Estimated by a model fitted to DFT

P41212 TeO2 (100) grown on P2/c ZnWO4 (010) by ML-r²SCAN+rVV10 → work of separation W_sep 0.4 J/m²
I4mm BaSrTi2O6 (110) [perovskite (100)] grown on Fm-3m RbF (100) by ML-r²SCAN+rVV10 → work of separation W_sep 1.7 J/m²
I4/mcm Ir3Si(101) on Cmcm ZrGe2(010) by ML-r²SCAN+rVV10 → work of separation W_sep 3.9 J/m²
F-43m ZnTe (100) grown on F-43m ScPdSb (100) by ML-r²SCAN+rVV10 → work of separation W_sep 1.2 J/m²